Surrogate-model predictions

- Mg$_{3}$P$_{2}$(110) (Ia$\bar{3}$) grown on BN(110) (F$\bar{4}$3m): ML-predicted r²SCAN+rVV10 interface separation energy 0.93 J m-2
- Pm-3m ScPt(111) on I41/a BaMoO4(001): ML-predicted r²SCAN+rVV10 (remark: this method failed a lab check: work of separation) interface separation energy 1.36 J m-2
- In(101) in contact with NaCl(110): ML-predicted r²SCAN+rVV10 (remark: this method failed a lab check: a work of adhesion's change between two substrates) work of interfacial separation per unit area 0.34 J m-2
- Sr$_{3}$V$_{2}$O$_{8}$(0001) (R$\bar{3}$m) grown on KO(111) (Cmce): ML-predicted r²SCAN+rVV10 interface separation energy 0.64 J m-2
- CuI(110) (F$\bar{4}$3m) grown on CdSnAs$_{2}$(110) (I$\bar{4}$2d): ML-predicted r²SCAN+rVV10 interface separation energy 0.81 J m-2
- TiAl(110) (P4/mmm) grown on SiO$_{2}$(100) (P4$_{1}$2$_{1}$2): ML-predicted r²SCAN+rVV10 (remark: this method failed a lab check: work of separation) interface separation energy 2.41 J m-2
- LiGa(110) (Fd$\bar{3}$m) grown on GeTe(11$\bar{2}$0) (R3m): ML-predicted r²SCAN+rVV10 (remark: this method failed a lab check: work of separation) interface separation energy 0.95 J m-2
- P21/m MoTe2(001) on P-3m1 PtS2(0001): ML-predicted r²SCAN+rVV10 (remark: this method failed a lab check: work of separation) interface separation energy 0.32 J m-2
- Fm-3m TbAs(100) on P4/nmm PrOCl(001): ML-predicted r²SCAN+rVV10 (remark: this method failed a lab check: work of separation) interface separation energy 0.74 J m-2
- Ti$_{5}$Se$_{4}$(100) (I4/m) grown on Dy$_{2}$O$_{2}$Te(103) (I4/mmm): ML-predicted r²SCAN+rVV10 (remark: this method failed a lab check: work of separation) interface separation energy 0.86 J m-2
- Au(111) (Fm$\bar{3}$m) grown on IrGe(011) (Pnma): ML-predicted r²SCAN+rVV10 interface separation energy 1.96 J m-2
- SiSe$_{2}$(110) (Ibam) grown on Si(100) (Fd$\bar{3}$m): ML-predicted r²SCAN+rVV10 interface separation energy 0.4 J m-2
- LaNi$_{2}$(110) (Fd$\bar{3}$m) grown on TiH$_{2}$(112) (I4/mmm): ML-predicted r²SCAN+rVV10 interface separation energy 2.2 J m-2
- Zn(0001) on Sn-ended CaSnO3(010) (orthorhombic perovskite structure): ML-predicted r²SCAN+rVV10 (remark: this method failed a lab check: a work of adhesion's change between two substrates) work of interfacial separation per unit area 1.12 J m-2
- P6/mmm ThIr5(10-10) on I4/mcm TlInSe2(211): ML-predicted r²SCAN+rVV10 (remark: this method failed a lab check: work of separation) interface separation energy 2.21 J m-2
- Zr$_{3}$AlN(010) (Cmcm) grown on K$_{2}$UO$_{4}$(001) (I4/mmm): ML-predicted r²SCAN+rVV10 (remark: this method failed a lab check: work of separation) interface separation energy 1.74 J m-2
- BaMoO$_{4}$(112) (I4$_{1}$/a) grown on Cu$_{2}$HgGeS$_{4}$(001) (I$\bar{4}$2m): ML-predicted r²SCAN+rVV10 interface separation energy 0.48 J m-2
- Pt$_{2}$Si$_{3}$(0001) (P6$_{3}$/mmc) grown on BAs(111)A (F$\bar{4}$3m): ML-predicted r²SCAN+rVV10 (remark: this method failed a lab check: work of separation) interface separation energy 2.56 J m-2
- MgV$_{2}$O$_{6}$(001) (C2/m) grown on Si(111) (Fd$\bar{3}$m): ML-predicted r²SCAN+rVV10 interface separation energy 1.09 J m-2
- Pnma SrZnO2(001) on P21/c Ag2SiS3(10-1): ML-predicted r²SCAN+rVV10 interface separation energy 0.96 J m-2
- Pnma PbCl2(001) on P63/mmc MoSe2(0001): ML-predicted r²SCAN+rVV10 interface separation energy 0.28 J m-2
- Fm-3m K2O(110) on Cmcm SnSe(111): ML-predicted r²SCAN+rVV10 interface separation energy 1.13 J m-2
- V(110) in contact with AlN(10$\bar{1}$0): ML-predicted r²SCAN+rVV10 (remark: this method failed its lab check) work of interfacial separation per unit area 3.11 J m-2
- Cu$_{3}$Al(021) (Pmmn) grown on NbN(10$\bar{1}$0) (P$\bar{6}$m2): ML-predicted r²SCAN+rVV10 interface separation energy 1.84 J m-2
- Sn(100) in contact with ZnF$_{2}$(110): ML-predicted r²SCAN+rVV10 (remark: this method failed a lab check: a work of adhesion's change between two substrates) work of interfacial separation per unit area 0.43 J m-2
- Ni$_{2}$In$_{3}$(0001) (P$\bar{3}$m1) grown on LuS(100) (Fm$\bar{3}$m): ML-predicted r²SCAN+rVV10 interface separation energy 1.51 J m-2
- LuPd(111) (Pm$\bar{3}$m) grown on FeNi$_{3}$(111) (Pm$\bar{3}$m): ML-predicted r²SCAN+rVV10 interface separation energy 3.33 J m-2
- Fe(110) (Im$\bar{3}$m) grown on BaZnOS(011) (Cmcm): ML-predicted r²SCAN+rVV10 (remark: this method failed a lab check: work of separation) interface separation energy 1.42 J m-2
- RbLuSe$_{2}$(10$\bar{1}$4) (R$\bar{3}$m) grown on Mg$_{3}$P$_{2}$O$_{8}$(011) (P2$_{1}$/c): ML-predicted r²SCAN+rVV10 interface separation energy 0.65 J m-2
- YMg(110) (Pm$\bar{3}$m) grown on NiSi(001) (Pnma): ML-predicted r²SCAN+rVV10 interface separation energy 2.99 J m-2
- NbTe$_{2}$(10$\bar{1}$) (C2/m) grown on Nb$_{5}$Te$_{4}$(110) (I4/m): ML-predicted r²SCAN+rVV10 interface separation energy 0.51 J m-2
- ZrO$_{2}$(100) (P4$_{2}$/nmc) grown on NdAlO$_{3}$(10$\bar{1}$4) (R$\bar{3}$c): ML-predicted r²SCAN+rVV10 interface separation energy 2.14 J m-2